Estimated by a model fitted to DFT

{"formula": "α-Al2O3", "case": "first-neighbour pair formed by a single Zn atom replacing Al and substitutional Fe on the Al site", "xc": "ML-estimated HSE06", "remark": "shallow levels aren't counted", "energy of the -1/-2 transition above the valence band top [eV]": 4.78}
{"formula": "monoclinic zirconia", "sg": "P2_1/c, #14", "case": "vanadium interstitial complexed with substitutional La on the Zr site", "xc": "ML-HSE06 hybrid DFT", "binding energy of the complex for Fermi level at the host's own trapped hole's level (positive if bound) [eV]": 0.1}
{"formula": "beta-Ga2O3", "sg": "C2/m", "case": "substitutional tantalum on the gallium sublattice next to interstitial nitrogen", "xc": "ML-predicted HSE06", "binding energy (positive if they attract) (Fermi level at the conduction band's bottom) [eV]": 0.84}
{"formula": "zinc-blende CdTe", "case": "first-neighbour pair formed by one H atom in an interstitial position and the Mg-on-Cd substitution", "xc": "ML-predicted HSE06", "binding energy (positive if they attract) (Mg_Cd(0) + H_i(-1) → Mg_Cd–H_i(-1)) [eV]": 0.13}
{"formula": "α-quartz SiO2", "case": "1NN complex of F at an interstitial site with a single Si vacancy", "xc": "ML-HSE06", "binding energy (positive if they attract) (v_Si(-4) + F_i(-1) → v_Si–F_i(-5)) [eV]": -1.56}
{"formula": "bulk hexagonal BN", "case": "Ca substituting for B as a nearest neighbour of the Se_N substitutional defect", "xc": "ML-predicted HSE06", "remark": "shallow levels aren't counted", "ε(0/-1) referenced to the valence band edge [eV]": 5.51}
{"formula": "rhombohedral LaAlO3", "sg": "R-3c", "case": "C on Al's site next to Mg on Al's site", "xc": "ML-predicted HSE06", "remark": "shallow levels aren't counted", "-2/-3 charge-state transition energy above the VBM [eV]": 5.3}
{"formula": "wurtzite AlN", "case": "Ge_Al-Al_i pair", "xc": "surrogate HSE06", "pair binding energy for a Fermi level at the conduction band's bottom [eV]": 1.98}
{"formula": "4H-SiC", "sg": "P63mc", "case": "one O atom in an interstitial position adjacent to a single Au atom replacing Si", "xc": "estimated HSE06", "remark": "shallow levels aren't counted", "-2/-3 transition level relative to the CBM (downward) [eV]": 0.1}
{"formula": "wurtzite GaN", "case": "substitutional As on the N site directly beside an interstitial Ni atom", "xc": "ML-estimated HSE06", "stabilization energy of the pair in As_N(0) + Ni_i(+2) → As_N–Ni_i(+2) [eV]": 0.38}
{"formula": "bulk 2H-MoS2", "case": "scandium at a molybdenum site beside germanium in place of one molybdenum atom", "xc": "surrogate HSE06", "binding energy (positive if they attract) (Ge_Mo(-1) + Sc_Mo(-2) → Ge_Mo–Sc_Mo(-3)) [eV]": -0.46}
{"formula": "c-In2O3", "case": "extra O atom between lattice sites next to the S-on-O substitution", "xc": "surrogate HSE06", "remark": "shallow levels aren't counted", "+2/0 thermodynamic level (from VBM) [eV]": 2.06}